* Sc2Ti5O13 (space group Cmcm): ML-DFT (r2SCAN) Poisson's ratio ν 0.332
* Cs2SePuS4 (space group P2/m): ML-r2SCAN+rVV10 total magnetic moment per atom 0.001 μB per atom
* Ta2Nb4Rh18W3F9 (space group I-42m): ML-DFT (r2SCAN) electronic DOS at the Fermi energy 0.412 per eV per atom
* Ti2In2Si2PdPt (space group Fm-3m): ML-DFT (r2SCAN) reflectance at 450 nm 49.3 %
* La5GeBi2 (space group Pbam): ML-r2SCAN+rVV10 cohesive energy with SOC 4.57 eV per atom
* Rb2Li3CuSeS2 (space group P21/c): ML-r2SCAN+rVV10 vibrational Helmholtz energy A_vib at 50 K 35.8 meV/atom
* Mg3ZrCu8 (space group P3m1): ML-DFT (r2SCAN) elastic constant C33 193 GPa
* ScGa3O6 (space group C2/m): ML-DFT (r2SCAN) lower limit of lattice thermal conductivity 1.58 W m-1 K-1